Fe3O3(VO4) [#4], 300 K
functional: ML-r2SCAN+U
isotopically pure lattice thermal conductivity: 3.6 W/(m K)

rutile IrO2(101) contact on tetragonal InPS4(100)
functional: ML-r2SCAN+rVV10 with HSE06 band edges
remark: this method failed a lab check
electron barrier: 2.14 eV